amorphous Pb73Zr27 oxide by ML-r²SCAN+rVV10 (remark: a learned potential made the glass) -> density 7.38 g/cm³
Hg0.625Cd0.375S/Al0.5Ga0.5As0.5625Sb0.4375 on InP(001) by ML-HSE06 with spin–orbit coupling (remark: this method failed a lab check) -> valence band offset ΔE_v (positive if lower in Al₀.₅Ga₀.₅As₀.₅₆₂₅Sb₀.₄₃₇₅) -0.92 eV
Ga₂Ge₆InN₁₅Ti₃ (Pna2₁), (001) slab by ML-r2SCAN -> ionisation energy 5.72 eV
TaMnGaC (I-4) by ML-r2SCAN -> estimated band gap 0.00 eV
B₂Hf₈La₃Mo₂N₄ (I4/mmm) by ML-r2SCAN -> ΔE_f -0.97 eV atom⁻¹
potassium magnesium hafnium telluride K₂MgHfTe₄ (C2/c), (001) slab by ML-r²SCAN+rVV10 -> ionisation energy 4.58 eV
NbB in contact with Ge (100) by ML-r²SCAN with HSE06 band edges (remark: this method failed a lab check) -> φ_Bn 0.57 eV
lithium beryllium mercury chloride Li₁₈BeHgCl₂₂ (Fd3̄m) by ML-HSE06 -> estimated band gap 4.44 eV
MgPd2B2 (C2/m) by ML-r2SCAN -> shear modulus G 51 GPa
Cl₃Ge₂O₇Sc₃ (P2₁) by ML-r2SCAN -> hole effective mass m_p* 5.4 m0
zinc radium vanadium fluoride ZnRaVF₆ (C2) by ML-HSE06 -> estimated band gap 3.06 eV
InAs₀.₈₇₅Sb₀.₁₂₅/In₀.₆₈₇₅Al₀.₃₁₂₅P heterojunction, pseudomorphic on InAs₀.₆₂₅P₀.₃₇₅(001) by ML-HSE06 with spin–orbit coupling (remark: this method failed a lab check) -> conduction band offset ΔE_c (positive if lower in InAs₀.₈₇₅Sb₀.₁₂₅) 0.83 eV
CaSb₂O₆ (calcium metaantimonate) (P4₂/mnm) by ML-HSE06 -> high-frequency dielectric constant ε_∞ 3.69
BaBiBrO₂ (Cmcm) by ML-r²SCAN+rVV10 -> hole effective mass m_p* 3.04 m0
magnesium zirconium copper oxide Mg₃Zr₂Cu₄O₁₀ (P4₂/nmc), temperature: 300 K by ML-r2SCAN -> monoisotopic lattice thermal conductivity 3.8 W/(m K)
Bi₂AsS₂ (2L) by ML-r²SCAN+rVV10 (remark: this method failed a lab check) -> energy per unit area required to separate the layers 0.365 J/m^2
Hf2UO2(ReO4)2 (P-1), (010) surface by ML-r2SCAN -> ionisation energy 5.01 eV
NbZn₃ in contact with AlN (101̄0) by ML-r²SCAN with HSE06 band edges (remark: this method failed a lab check) -> φ_Bn 2.83 eV
HfSe2O8 (P-4) by ML-vdW-DF3-opt2 -> estimated band gap 3.40 eV
lutetium vanadium oxide Lu₂V₂O₇ (Fd3̄m), Lu–V exchange defect, charge: 0 by ML-r²SCAN+U -> ΔE for site exchange of a nearby atom pair 1.90 eV
sodium actinium telluride NaAcTe₂ (R3̄m) by ML-r²SCAN and r²SCAN+rVV10 -> high-frequency dielectric constant ε_∞ 5.98
single-layer GeS/Fe (110) interface by ML-r²SCAN+rVV10 -> work of adhesion W_adh for rigid separation 3.27 J/m^2
copper iridium oxide CuIrO₄ (I4₁md) by ML-r2SCAN -> estimated band gap 0.00 eV
a-Zr₀.₆₆Zn₀.₂₅Al₀.₀₉O₁.₇₀₅ by ML-r²SCAN+rVV10 (remark: a learned potential made the glass) -> elastic modulus 131 GPa